These calculated values have been blurred a little, so none is exact

Compound & Space group & Case & Functional & Remark & Result \\
\hline
monoclinic hafnium oxide & P21/c & substitutional N on the O site paired with substitutional N on the O site (NO–NO) & approximate HSE06 hybrid DFT & - & (+4/+3) level relative to the valence band maximum 0.97 eV \\
θ-Al2O3 & C2/m & Mg on Al's site next to N on O's site & approximate HSE06 hybrid DFT & Mg_Al–N_O(+3) has rearranged away from the named sites; the host may rearrange around Mg_Al–N_O(+3) & (+3/+2) level relative to the valence band maximum 0.72 eV \\